Estimated by a model fitted to DFT

Within estimated r2SCAN+rVV10, cubic LaRu2(100) covered by cubic MgAu(110) is found to have a work of separation W_sep of 2.42 J/m2. cubic LiZn(111) covered by D88 Ti5Si3(0001) was studied in estimated r2SCAN+rVV10, where its work of separation W_sep equals 2.6 J/m2. orthorhombic LiC(101) covered by WC-type ZrTe(11-20) was studied in estimated r2SCAN+rVV10 (remark: this method failed a lab check: work of separation), where its work of separation W_sep equals 0.79 J/m2. L-Mg2NF(101) covered by orthorhombic Cu3Sn(021) was studied in estimated r2SCAN+rVV10 (remark: this method failed a lab check: work of separation), where its work of separation W_sep equals 1.1 J/m2.